Estimated by a model fitted to DFT

Q: What does ML-estimated HSE06 give for a Se atom occupying an As site next to substitutional Sn on the Ga sublattice in zinc-blende GaAs (remark: shallow levels aren't counted)?
A: The transition level for +2/0 relative to the VBM is 1.03 eV.

Q: What does surrogate HSE06 give for the K_i defect next to the F-on-O substitution in alpha-quartz SiO2 (remark: shallow levels aren't counted)?
A: The transition level above valence band (+2/0) is 3.86 eV.

Task: estimate the ML-HSE06 result for B on Hf's site next to Sn on Hf's site in monoclinic HfO2 (remark: shallow levels aren't counted).
Answer: +1/0 level relative to the VBM 0.72 eV

Task: estimate the surrogate HSE06 result for the 1NN complex of Mn at an interstitial site with one N atom in place of a host S atom in 2H-MoS2 (P63/mmc) (remark: shallow levels aren't counted).
Answer: transition level for +1/0 relative to the VBM 1.26 eV

Task: estimate the surrogate HSE06 result for B on Si's site next to interstitial Zr in ZrSiO4 (I41/amd) (remark: shallow levels aren't counted).
Answer: transition level above valence band (0/-1) 5.74 eV

Q: What does ML-predicted HSE06 give for C on the La sublattice immediately neighbouring the Mn interstitial in hexagonal La2O3 (remark: shallow levels aren't counted)?
A: The location of ε(+5/+4) above the valence band edge is 1.15 eV.

Task: estimate the ML-estimated HSE06 result for Hf on Ga's site next to Na on Ga's site in monoclinic Ga2O3 (remark: shallow levels aren't counted).
Answer: energy of the 0/-1 transition above the valence band top 1.01 eV

Q: What does ML-estimated HSE06 give for the C_i-O_i complex in β-Si3N4 (remark: shallow levels aren't counted)?
A: The thermodynamic charge transition level (+2/+1) from the valence band is 0.62 eV.

Task: estimate the ML-HSE06 result for the first-neighbour pair formed by Ta on the Al sublattice and the Ga-on-Al substitution in θ-Al2O3 (remark: shallow levels aren't counted).
Answer: ε(+1/0) above the valence band maximum 4.93 eV

Q: What does ML-estimated HSE06 give for the C_O-K_i pair in rock-salt MgO (remark: shallow levels aren't counted)?
A: The +5/+3 ionization level above the VBM is 1.33 eV.

Task: estimate the ML-estimated HSE06 result for Ag on Sc's site next to B on Sc's site in C-type Sc2O3 (remark: shallow levels aren't counted).
Answer: E(-1/-2) − E_VBM 2.14 eV

Q: What does surrogate HSE06 give for titanium on the silicon site adjacent to vanadium on the silicon site in 4H-silicon carbide (remark: shallow levels aren't counted)?
A: The charge-state transition level (0/1−) referenced to the VBM is 1.99 eV.